Predictions of a model fitted to DFT for possibly hypothetical materials.

ML-r2SCAN+rVV10 run on amorphous Al68Zr26Ti6 oxide (remark: a learned potential made the glass) finished: density = 3.94 g/cm³
ML-r2SCAN+rVV10 run on amorphous As2Se73S25 (remark: a learned potential made the glass) finished: density = 3.67 g/cm³
ML-r2SCAN+rVV10 run on amorphous Te₄₆Se₃₁Sn₂₃ (remark: a learned potential made the glass) finished: density = 5.47 g/cm³
ML-r2SCAN meta-GGA run on amorphous Fe₅₅Ti₂₅Zr₂₀ (remark: a learned potential made the glass) finished: density = 6.64 g/cm³